These calculated values have been blurred a little, so none is exact.

Here the unrelaxed interfacial separation energy per unit area for the interface between Zr3Co and a-HfO2 (remark: a learned potential made the glass) is given by approximate r²SCAN as 3.4 J/m2.
We consider largely disordered CrHf on amorphous ZrO2 with 4.5 O/nm² between them (remark: a learned potential made the glass), for which the approximate r²SCAN unrelaxed interfacial separation energy per unit area is about 4.04 J/m2.
In the approximate r²SCAN description of the interface between crystalline ZrAlN2 and a-Al2O3 (remark: a learned potential made the glass), the unrelaxed interfacial separation energy per unit area is about 2.4 J/m2.
Question: For the interface between crystalline Nb3TiN4 and a-HfO2, interfacial oxygen 7 nm⁻² (remark: a learned potential made the glass), what is the unrelaxed interfacial separation energy per unit area in approximate r²SCAN? Answer: about 4.10 J/m2.
In the case of the interface between crystalline Hf3Nb and a-ZrO2, interfacial oxygen 2 nm⁻² (remark: a learned potential made the glass), the unrelaxed interfacial separation energy per unit area from approximate r²SCAN is about 4.38 J/m2.
Property: unrelaxed separation energy per unit area; system: the graphite/single-layer InSe contact; approximate r²SCAN+rVV10 value: 0.95 J/m2.
Our approximate r²SCAN estimate of the unrelaxed interfacial separation energy per unit area for the interface between Os3Ta and a-ZrO2 (remark: a learned potential made the glass) is 3.92 J/m2.
The table lists the approximate r²SCAN+rVV10 unrelaxed separation energy per unit area for monolayer h-BN on Mg(0001) as about 0.6 J/m2.
The entry for largely disordered Sr on amorphous ZrO2 with 2 O/nm² between them (remark: a learned potential made the glass) records the approximate r²SCAN unrelaxed interfacial separation energy per unit area as 3.46 J/m2.
The table lists the approximate r²SCAN unrelaxed interfacial separation energy per unit area for the interface between crystalline YZrN2 and a-HfO2 (remark: a learned potential made the glass) as 2.4 J/m2.
